Approximate values from a learned model (not first-principles results).

With ML-r2SCAN with HSE06 band edges, we obtain for NbAl3 on Ge(110) (remark: this method failed a lab check) an electron barrier height of 0.48 eV.
Calculations on Re on N-terminated diamond(001) with ML-r2SCAN with HSE06 band edges (remark: this method failed a lab check) yield an electron barrier height of 3.24 eV.
Calculations on a film of ErAu2 on 4H-SiC(000-1) with ML-r2SCAN with HSE06 band edges (remark: this method failed a lab check; 4f levels left out) yield an electron barrier height of 2.38 eV.
With ML-r2SCAN with HSE06 band edges, we obtain for a film of PdGa5 on InGaAs2(001) (remark: this method failed a lab check) an electron barrier height of 0.01 eV.